Estimates for ideal, clean interfaces

orthorhombic Ir2Si(010) on C-type Ho2O3(110) was studied in ML-estimated r²SCAN+rVV10 (remark: this method failed a lab check: work of separation), where its work of separation equals 1.7 J/m².
tetragonal Ba2ZrO4(001) on cubic KZnF3(100) was studied in ML-estimated r²SCAN+rVV10, where its work of separation equals 2.1 J/m².
Within ML-estimated r²SCAN+rVV10, CsCl-type TiTc(110) on CsCl-type TiRe(100) is found to have a work of separation of 5.6 J/m².
fcc Cu(111) on cubic Cu3Au(111) was studied in ML-estimated r²SCAN+rVV10, where its work of separation equals 3.1 J/m².